Properties predicted by machine learning for possibly hypothetical materials (not first-principles results)

ML-r²SCAN with HSE06 band edges run on Sc5Si3 on CdSe(000-1) (remark: this method failed a lab check) finished: n-SBH = -0.11 eV